Bi(0001) on AlF3(01−12) by ML-r²SCAN+rVV10 (remark: this method failed a lab check) -> contact angle 105 degrees